Within ML-HSE06, interstitial P (P_i) in trigonal MoSiP3 (P-3m1) (remark: further charges may be stable) is found to have a transition level ε(0/-) measured from the VBM of 0.67 eV.
Within ML-r2SCAN+rVV10, tetragonal NaTlCd2Te4 (I-42m) is found to have a K0 of 31.9 GPa.
A S antisite on the Cd site (S_Cd) in tetragonal ordered CdTe0.5S0.5 (P-4m2) was studied in ML-HSE06 (remark: further charges may be stable), where its transition level ε(+/0) measured from the VBM equals 0.22 eV.
Within ML-r2SCAN, FeMnAg2 (Fm-3m) is found to have an estimated bandgap energy of 0.00 eV.
the interface between bismuth(0001) and rock salt-type calcium oxide (001) was studied in ML-r2SCAN+rVV10 with HSE06 band edges, where its n-type Schottky barrier height equals 3.65 eV.
Within ML-r2SCAN+rVV10, a neutral As vacancy defect (Vac_As) in orthorhombic TlMnAs3S6 (P2_12_12_1) (As-rich) is found to have an E_form of 1.45 eV.
Within an ML model of the study of adsorption in HSE06+D4 (starting from r2SCAN's structures), the (112) surface of MoTa (I41/amd) is found to have a H adsorption energy (HSE06+D4) of -1.09 eV.
monoclinic Sr3Ga4Ge2 (C2/m) was studied in ML-r2SCAN, where its Drude plasma energy ħΩ_p equals 2.80 eV.
Within ML-r2SCAN with HSE06 band edges, the H interstitial (H_i) in β-NaFeO2-type cadmium germanium nitride (in the growth that favours it most) (remark: further charges may be stable) is found to have a formation energy for EF in the middle of the band gap of 0.41 eV.
cubic Lu3Bi5O12 (I-43m) was studied in ML-r2SCAN, without spin-orbit coupling, over all directions, where its CBM effective mass equals 2.36 mₑ.
tetragonal Ba2RhGa10(116) (I4/mmm) was studied in ML-r2SCAN, where its E_surf equals 0.84 J/m2.
monoclinic ZnSbI5 (C2/c) was studied in ML-r2SCAN, where its estimated bandgap energy equals 2.13 eV.
The (102) surface of TlBrO4 (Pnma) was studied in ML-r2SCAN, where its E_surf equals 0.15 J/m2.
hexagonal LaY5In3(10-11) (P6_3/mcm) was studied in ML-RPBE, where its ΔE_H (RPBE) equals -0.96 eV.
monoclinic Y4RuZn (C2/c) was studied in ML-r2SCAN, where its K0 equals 55 GPa.
A dilute Ge solute in Nb (Im-3m) was studied in ML-r2SCAN, where its dissolution energy from the elemental solute equals -1.02 eV.
Within ML-HSE06, hexagonal V3In4Te4S7(10-12) (P6_3/mmc) (from the bulk band edges) is found to have an IP of 5.65 eV.
the interface between gold(001) and CrB-type niobium monoboride (010) was studied in ML-r2SCAN+rVV10 (remark: this method failed a lab check), where its interfacial cleavage energy equals 3.71 J/m2.
A neutral O vacancy defect (Vac_O) in cubic barium zinc tungstate (Ba2ZnWO6) (Fm-3m) (O-rich) was studied in ML-r2SCAN, where its E_form equals 5.60 eV.
CdIn2Te4 (I-4) was studied in ML-HSEsol (remark: without LO-TO splitting), where its ω_max(Γ) equals 178 cm⁻¹.
an InxGa1−xAs (x = 0.3125)/AlAs1−xPx (x = 0.6875) heterostructure grown on MgS0.625Se0.375(110) was studied in ML-HSE06 + SOC (remark: this method failed a lab check), where its valence band offset Ev(In0.3125Ga0.6875As) − Ev(AlAs0.3125P0.6875) equals 0.81 eV.
The (110) surface of RbBa2Cd2Mg2H5S4 (Ccce) was studied in ML-r2SCAN, where its E_surf equals 0.45 J/m2.
tetragonal ordered MgTe0.5S0.5(112) (P4_2/mmc) was studied in ML-r2SCAN, where its IP equals 5.85 eV.
Within ML-HSE06 + SOC, a gallium arsenide/magnesium telluride heterostructure grown on GaAs0.875P0.125(110) (remark: this method failed a lab check) is found to have a conduction band offset Ec(MgTe) − Ec(GaAs) of 0.23 eV.